README: all listed values are machine-learned estimates of what the stated method would give and should not be cited as calculations or measurements. Some random noise has been added.

For Ca on Zr's site next to Co on Hf's site in HfZrO4 (Pc, an ordered alloy), the complex binding energy for neutral defects (positive if bound) expected from estimated HSE06 is 0.5 eV.
The estimated r2SCAN+rVV10 number for the work of separation after relaxation of Cu(111) bonded to RuO₂(100) (rutile type) with 11.7 N atoms per square nanometre in between (remark: this method has passed no lab check, and failed one on pairs that react) is 0.4 J/m2.
Turning to Cu(111) deposited over 6.5 Al atoms per square nanometre on Mo₂N(001) (anti-anatase type) (remark: not checked against measurements), the estimated r²SCAN film-substrate work of separation (including relaxation, with the impurity remaining on the surface where it is more stable) amounts to 2.5 J/m2.
Using estimated HSE06, we find that the pair binding energy (positive = bound) for neutral defects for a B–Cr defect pair (B_Si–Cr_i) in zinc-blende Si0.5Ge0.5 (ordered arrangement of the alloy atoms) is 1.65 eV.
With estimated HSE06, the binding energy for neutral pair from neutral constituents (positive = bound) for Na on Si's site next to Y on Si's site in diamond cubic Si (Fd-3m) is 3.20 eV.
When Zr₅Te₄ on Si(100) with the P_Si substitutional defect at the interface (remark: an idealized interface) is treated with estimated r²SCAN, the interface segregation energy is about -2.5 eV.
Estimated dopant segregation energy for an interface between Mo₃Si (A15) and Si(111) containing an extra Sc atom between lattice sites (remark: an idealized interface) (estimated r²SCAN): -1.72 eV.
In estimated r²SCAN, the segregation energy (negative when the best interface site is more stable than a site inside the semiconductor) associated with interstitial Co at the interface that Ge(100) forms with Pd₅In₃ (remark: an idealized interface) is -2.1 eV.
The dopant segregation energy (best interface site relative to the semiconductor interior, negative if the interface is preferred) that estimated r²SCAN assigns to Sb on a host lattice site at the buried interface of Er₅Si₃-covered Si(111) (remark: an idealized interface) is -1.89 eV.
Estimated r²SCAN work of separation (relaxed, with the impurity staying on whichever surface gives the lower energy) for the La(111)/Ti-ended TiB₂(0001) (aluminium diboride type) boundary decorated with 7.4e14 H atoms per square centimetre (remark: not checked against measurements): about 1.8 J/m2.
This section concerns the B_Si substitutional defect at an interface site in the Au/Si(110) stack (remark: an idealized interface), whose interfacial segregation energy in estimated r²SCAN is 0.11 eV.
We consider one Fe atom in an interstitial position at the interface between Eu and SiGe(100) (remark: an idealized interface), for which the estimated r²SCAN segregation energy (negative when the best interface site is more stable than a site inside the semiconductor) is -2.1 eV.
